Estimates, from a fitted model

# ML-estimated band gap [electronvolts]
Cs<sub>2</sub>NaScI<sub>5.7</sub>F<sub>0.3</sub>: 3.1
VSeIn: 0.42
cobaltic chloride: 2.3
Rb<sub>2</sub>NiSn<sub>2.85</sub>Ge<sub>0.15</sub>S<sub>8</sub>: 1.8
KSiAsS<sub>5</sub>: 2.6
YbTl2Ga2AgSe6: 1.3
KIn(GeSe3)2: 2.2
Ga<sub>1.16</sub>In<sub>0.84</sub>Se<sub>3</sub>: 2.2
Ba<sub>1.323</sub>Sr<sub>0.441</sub>H<sub>2.529</sub>Br: 3.1
NaEu2Al0.15B2.85O7: 2.8
Ho<sub>2</sub>Sb<sub>3</sub>I<sub>15</sub>: 2.1
Zn<sub>0.96</sub>Li<sub>0.04</sub>O: 3.3
Fe<sub>0.6</sub>Pt<sub>0.4</sub>Se<sub>2</sub>: 0.51
Sr<sub>2</sub>NbFeO<sub>6</sub>: 2.1
RbPbBr<sub>1.8</sub>Cl<sub>1.2</sub>: 2.8
Cs<sub>2</sub>Zn<sub>3</sub>S<sub>3.8</sub>Te<sub>0.2</sub>: 3.7
Cu<sub>1.222</sub>Ga<sub>5.087</sub>Cr<sub>0.1</sub>Se<sub>7.591</sub>: 1.8
F-43m AlIn<sub>7</sub>N<sub>8</sub>: 1.3
Pnma BeHfS<sub>3</sub>: 2.3
Nd<sub>2</sub>VCaO<sub>6</sub>: 1.1
Al<sub>4</sub>SnS<sub>7</sub>: 3.4
SbCa<sub>0.98</sub>Tm<sub>0.02</sub>Br<sub>2.4</sub>I<sub>0.6</sub>: 2.0
Pnc2 BaLiNb3O9: 3.6
YIn<sub>3</sub>S<sub>6</sub>: 1.3
Mg2CdMoO6: 3.3
P-42c AuIn<sub>5</sub>O<sub>8</sub>: 2.5
NaSrB<sub>5</sub>O<sub>9</sub>: 4.9
Ca<sub>5</sub>GeCl<sub>6</sub>O<sub>4</sub>: 5.3
Yb<sub>0.92</sub>Bi<sub>0.08</sub>Sb<sub>2</sub>S<sub>4</sub>: 1.0
SrV<sub>2</sub>NiO<sub>7</sub>: 2.0
K<sub>0.95</sub>As<sub>0.05</sub>EuGeS<sub>4</sub>: 1.7
SrH<sub>4</sub>SeO<sub>6</sub>: 5.3